Values estimated by a neural network (not first-principles results)

Crystal, Theory, Result
ZnWO4 (010) [P2/c]/Bi2MoO6 (100) [Pca21] heterojunction, ML-r2SCAN+rVV10 with HSE06 band edges, valence band lineup (ZnWO4 measured from Bi2MoO6) -0.54 eV
SrO2 (001) [I4/mmm]/AlGaN2 (010) [Pmc21] [wurtzite (10-10)] heterojunction, ML-r2SCAN+rVV10 with HSE06 band edges, valence band lineup (SrO2 measured from AlGaN2) -0.57 eV